calcium hafnium titanium boride (Ca7Hf2Ti2B10) in I-43m | ML-r2SCAN | reflectivity (550 nm) 41 %
Br4O4Pb4Si in P2_1/c | ML-r2SCAN | ZPE 40 meV per atom
Rb3GaS3 in P21/c, (001) surface | ML-r2SCAN+rVV10 | predicted band gap at the surface 3.0 eV
NaTlCeCl6 in P-31c | ML-r2SCAN+rVV10 | gap to the next-higher conduction band 0.0 eV
Rh-Ir-Cu compound Rh9Ir2Cu in P4/mmm | ML-r2SCAN | Debye characteristic temperature 457 K
Ca5Mg2Ga9Pd3Pt in P321 | ML-r2SCAN | light transmittance τv of a 10 nm layer 27 %
Fe-Pt-Cu compound Fe5Pt4Cu in P4/mmm | ML-r2SCAN | absorptive part of the interband relative permittivity at 1.5 eV 23
Li2O(110) covered by Au(111) | ML-r2SCAN+rVV10 (remark: this method failed a lab check) | work of adhesion (capped at twice the metal surface energy) 0.9 J m⁻²
Hf-Ag-Ga compound Hf12Ag6Ga in Im-3 | ML-r2SCAN | Q_LSP (−ε′/ε″) at 633 nm 0.1
Sr-Ir-Co compound SrIr2Co9 in P6/mmm | ML-r2SCAN | Pugh's ratio B/G 2.6
Mo3Ga2In4 in C2 | ML-r2SCAN | elastic stiffness constant C66 74 GPa
a-Al0.48Ti0.29P0.23O1.88 | ML-r2SCAN+rVV10 (remark: a learned potential made the glass) | average bond length 1.78 Å
manganese niobium sulfide (Mn2NbS6) in P-31m | ML-r2SCAN+rVV10 | FM stabilisation energy against the most favourable competing order 6 meV per magnetic atom
Sc-Zn-Cu-Al compound Sc6Zn6CuAl16 in P1 | ML-r2SCAN | magnitude of the spin polarization at the Fermi level 3 %
ordered Mg0.5Cd0.5Br2 in P6_3mc | ML-HSE06 | index of refraction 1.9
NaTiF5 in C2/c | ML-r2SCAN | average longitudinal optical (LO) phonon energy 57 meV